Machine-learning estimates, not calculations

o-hafnium dioxide (Pca2₁), interstitial vanadium atom next to hafnium-site yttrium by estimated HSE06 hybrid DFT (remark: shallow levels aren't counted) → (0/-1) CTL above the VBM 4.38 eV